Among its properties, Rh(NO2)3 has an ML-estimated relative permittivity of 5.4.

Among its properties, AgFeReWO8 has an ML-estimated relative permittivity of 13.6.

Among its properties, Na2DyCl5 has an ML-estimated relative permittivity of 5.5.

Among its properties, CaYGa0.85Ce0.15O4 has an ML-estimated relative permittivity of 15.5.

Among its properties, KSb(GeO3)3 (#188) has an ML-estimated relative permittivity of 7.7.

Among its properties, Ca3Cu3(PSe4)4 has an ML-estimated relative permittivity of 11.8.

Among its properties, Na2NiSe2O6 (#19) has an ML-estimated relative permittivity of 9.7.

Among its properties, ordered Cs0.5Li0.5AgCO2 has an ML-estimated relative permittivity of 8.2.